Estimates, from a fitted model

Columns: ML-estimated band gap E_g [eV]; ML-estimated polycrystalline bulk modulus [GPa]; ML-estimated highest phonon frequency [cm⁻¹]
KTbO<sub>4</sub> (potassium terbium oxide): 3.9 47.4 835
CrO<sub>1.4</sub>S<sub>0.6</sub>: 1.8 126 708
Ni<sub>0.91</sub>Nb<sub>0.09</sub>O (nickel niobium oxide): 3.4 190 570
TaCuO<sub>2</sub>N (No. 140): 1.7 177 869
Al<sub>3</sub>K<sub>3</sub>Si<sub>7</sub>S<sub>20</sub>: 4.0 24.9 635
Mn<sub>0.53</sub>Zn<sub>0.47</sub>SiN<sub>2</sub>: 3.8 197 944
Y<sub>0.998</sub>Bi<sub>0.002</sub>VO<sub>4</sub> (yttrium bismuth vanadium oxide) (No. 141): 3.8 132 893
Ti0.9As0.1O2: 3.2 184 884
Cs<sub>0.6</sub>Rb<sub>0.4</sub>CuZrS<sub>3</sub>: 1.4 41.6 356
SeF<sub>6</sub> (No. 229): 6.8 6.0 848
Bi<sub>1.5</sub>Sb<sub>0.5</sub>Te<sub>2</sub>S: 0.28 41.0 198
NaAs(SbSe<sub>3</sub>)<sub>2</sub>: 1.3 23.6 267
Y<sub>1.69</sub>In<sub>0.31</sub>O<sub>3</sub> (yttrium indium oxide): 5.0 149 627
MgAs<sub>2</sub> (magnesium arsenide): 1.6 41.1 313
Br0.05Cl0.95Cu: 3.2 40.3 187
Sr<sub>3</sub>Fe<sub>2</sub>O<sub>5</sub>Cl<sub>1.9</sub>F<sub>0.1</sub>: 2.2 87 632
Nb<sub>1.6</sub>Ta<sub>0.4</sub>O<sub>5</sub> (niobium tantalum oxide): 3.4 134 991
Rb<sub>0.02</sub>Cs<sub>1.98</sub>TiAg<sub>2</sub>S<sub>4</sub>: 2.5 25.8 411
Rb2SI6 (P21/c): 1.5 13.2 261
Al1.17Ga0.83O3: 6.6 222 782
Sm<sub>3</sub>Mg<sub>2</sub>Nb<sub>3</sub>O<sub>14</sub> (samarium magnesium niobium oxide): 4.0 147 848
Ge0.522Sn0.406Mn0.0691Fe0.0029Te: 0.54 32.6 175
TlAlS<sub>2</sub> (thallium aluminum sulfide) (No. 15): 2.7 28.2 508
Sb<sub>2</sub>Te<sub>1.13</sub>O<sub>0.87</sub>Se: 0.67 35.9 466